cubic Ba₃NiSb₂Se₆(100) slab in Pa3̄ by ML-r²SCAN -> surface energy 0.35 J/m2
Cd5OSe4 in I-4, (312) surface by ML-r2SCAN+rVV10 -> surface energy 0.54 J/m2